Estimates from a network trained on simulations for known or invented materials (not first-principles results):

When Tl(0001)/Pt2Si(101) is calculated with ML-r²SCAN+rVV10 (remark: this method failed a lab check), the work of separation is 1.70 J/m². We ran ML-r²SCAN on PdRh2 (C2/m) and found that its formation energy is 0.07 eV/atom. When the orthorhombic ordered Hf0.5Ti0.5B (211) surface (Amm2) is calculated with ML-r²SCAN, the adsorption energy of F by r2SCAN is -2.75 eV. When triclinic B6 Gd2 N3 O15 Si3 Y1 (P1) is calculated with ML-r²SCAN, the shear modulus is 91 GPa. We ran ML-r²SCAN on Y5Sn3 on Si(110) and found that its interface energy is 0.25 J/m². We ran ML-HSE on rhombohedral lithium molybdenum bromide Li2MoBr6 (R-3) and found that its predicted band gap is 0.93 eV. When NbSN (P21/c) is calculated with ML-r²SCANh (remark: without LO-TO splitting), the highest zone-center phonon frequency is 721 cm-1. When amorphous SiNaSrOx (Si:Na:Sr = 60:25:15) is calculated with ML-r²SCAN (remark: a learned potential made the glass), the static dielectric constant is 6.48. When Fmmm Cs2P3(001) on C2/c BiVO4(010) is calculated with ML-r²SCAN+rVV10 with HSE06 band edges, the valence offset (film less substrate) is 2.82 eV. When substitutional N on the O site in β-SnB4O7 is calculated with ML-DD-RSH-CAM (remark: further charges may be stable), the transition level above valence band (+1/0) is 0.56 eV. We ran an ML model of a learned potential on amorphous Ge–Si–As–Se (13 at.% Ge, 21 at.% Si, 7 at.% As and 59 at.% Se) and found that its density is 3.59 g/cm³. When tetragonal AlInAs2(112) [zincblende (110)] with an orthorhombic Ru5Si3(010) overlayer is calculated with ML-r²SCAN+rVV10 (remark: this method failed a lab check), the work of separation is 2.41 J/m². We ran ML-HSE on rhombohedral C1 Ca1 N2 (R-3m) and found that its electronic permittivity is 3.11. When tetragonal C2 Ge3 S2 (P-4m2) is calculated with ML-r²SCAN+rVV10, the bulk modulus is 64 GPa. When amorphous Ge66Al15Sr13Zr6 oxide is calculated with ML-r²SCAN with HSE06's shift (remark: a learned potential made the glass; this method failed a lab check), the predicted Tauc gap is 4.74 eV. We ran an ML model of a learned potential on amorphous InSiTiOx (In:Si:Ti = 63:34:3) and found that its density is 4.15 g/cm³.